Values estimated by a neural network for possibly hypothetical materials (not simulated directly)

Crystal & Symmetry & Case & Functional & Remark & Result \\
\hline
ZrSeS & P3m1 & Zr vacancy (VZr), in the growth that favours it most & ML-r2SCAN+rVV10 with HSE06 band edges & further charges may be stable & formation energy (E$_F$ = E$_g$/2) 2.9 eV \\
Ba8Th3SiTe16 & R-3 & Si and Ba on each other's sites, charge: 0 & ML-r2SCAN+rVV10 & - & close anti-site pair energy 2.6 eV \\
CaIn2O4 & P21/c & interstitial Ca, in the growth that favours it most & ML-r2SCAN with HSE06 band edges & further charges may be stable & formation energy (E$_F$ = E$_g$/2) 1.0 eV \\
Sb$_3$Au/zirconia interface & - & - & ML-DFT-r2SCAN & a learned potential made the glass; this method failed a lab check & metal gate effective work function 4.6 eV \\